| Formula | Space group | System | Theory | Remark | Result |
|---|---|---|---|---|---|
| Ni host with Sr solute at T = 600 K | - | - | ML-DFT-r2SCAN | - | GB segregation free energy -2.2 eV |
| chalcopyrite BeSnP2 | - | (102)-oriented surface | ML-r2SCAN+rVV10 | - | surface energy 1.2 J/m2 |
| TaC(100)/1L GaTe | - | - | ML-r2SCAN+rVV10 with HSE06 band edges | this method failed a lab check | electron Schottky barrier 0.3 eV |
| ZrCoSb | F-43m | missing cobalt atom (v(Co)) | ML-r2SCAN with HSE06 band edges | further charges may be stable | transition level ε(0/+1) measured from the VBM 1.2 eV |
| ZnCdSn2As4 | I-42d | - | ML-r2SCAN+rVV10 | - | incompressibility 61 GPa |
| CaLa3Co5Bi2As5 | I4/mmm | - | ML-r2SCAN+rVV10 | - | modulus of rigidity 43 GPa |
| Ba2AsO5 | Pnma | (101)-oriented surface, from the bulk band edges | ML-DFT-HSE06 | - | valence band maximum below the vacuum level 6.1 eV |
| Ga2Al2SnO8 | C2/m | interstitial arsenic atom (As(i)), in the growth that favours it most | ML-r2SCAN with HSE06 band edges | further charges may be stable | formation energy (EF = Eg/2) 3.1 eV |
| La3Se4–ZnTe(001) interface | - | - | ML-DFT-r2SCAN | - | interfacial energy per unit area (γ_int) 0.1 J/m2 |
| V3W2Mo | P-3m1 | - | ML-DFT-r2SCAN | - | incompressibility 251 GPa |
| Ge | R-3m | dilute Sn solute | ML-r2SCAN+rVV10 | - | solution enthalpy referenced to the pure solute element 0.7 eV |
| Cr(110) bonded to Pb-terminated PbTiO3(100) | - | - | ML-r2SCAN+rVV10 with HSE06 band edges | - | electron Schottky barrier 0.6 eV |
| SrSc5In3 | P63/mcm | - | ML-DFT-r2SCAN | - | unscreened plasma frequency 1.9 eV |
| Nb(110)/1L arsenene | - | - | ML-r2SCAN+rVV10 with HSE06 band edges | this method failed a lab check | electron Schottky barrier 0.9 eV |
| LaAu2B | P6222 | - | ML-PBEsol + SOC | - | room-temperature resistivity 83 micro-ohm cm |
| NaRhS2 | R-3m | (10-14) surface | ML-r2SCAN+rVV10 | - | valence band maximum below the vacuum level 4.6 eV |
| GeTe2 | I-42d | (110) surface, from the bulk band edges | ML-DFT-r2SCAN | - | valence band maximum below the vacuum level 5.0 eV |
| SrY2S2Cl4 | I4/mmm | - | ML-DFT-HSE06 | - | estimated band gap Eg 3.1 eV |
| fcc Zn | - | dilute limit of Ag doping | ML-DFT-r2SCAN | - | solution enthalpy referenced to the pure solute element 0.2 eV |
| CsNa2Cd10Hg5I33 | R-3 | - | ML-r2SCAN+rVV10 | - | modulus of rigidity 7 GPa |
| ZrNi2Si2–Si(001) interface, with W segregation | - | - | ML-DFT-r2SCAN | - | interfacial energy per unit area (γ_int) 1.3 J/m2 |
| crystalline TaZrN2/Al2O3 stack, with 7 O/nm² at the interface | - | - | ML-DFT-r2SCAN | a learned potential made the glass | work of separation W_sep without relaxation 4.1 J/m2 |
| CaNi4BiAs2 | P4/mmm | - | ML-DFT-r2SCAN | - | ΔHf -0.4 eV/atom |
| amorphous TiBaOx (Ti:Ba = 63:37) | - | - | ML-r2SCAN+rVV10 | a learned potential made the glass | formation energy per atom -3.4 eV/atom |
| Cd2MoN3 | P-1 | - | ML-DFT-r2SCAN | - | conduction-band effective mass 0.7 m_0 |
| RbSeO3F | Pnma | - | ML-DFT-r2SCAN | - | conduction-band effective mass 0.8 m_0 |
| CsRbO2 | P-62m | - | ML-DFT-HSE06 | - | optical permittivity ε_opt 2.6 |
| BaSr2Al6 | P6/mmm | - | ML-DFT-r2SCAN | - | ΔHf -0.3 eV/atom |
| CaZn2O3 | Cc | - | ML-G0W0 with spin-orbit coupling | - | estimated band gap Eg 3.7 eV |
| PtNb2Se6 | P42/mnm | - | ML-r2SCAN+U | without LO-TO splitting | highest Γ-point phonon frequency 283 1/cm |
| Hg0.375Zn0.625S0.3125Te0.6875/In0.25Al0.75As0.75Sb0.25 interface (substrate: InAs(110)) | - | - | ML-HSE06 + SOC | this method failed a lab check | conduction-band edge of In0.25Al0.75As0.75Sb0.25 above that of Hg0.375Zn0.625S0.3125Te0.6875 0.4 eV |
| AgInAl2Se4 | I-42m | (101)-oriented surface, from the bulk band edges | ML-DFT-r2SCAN | - | valence band maximum below the vacuum level 5.2 eV |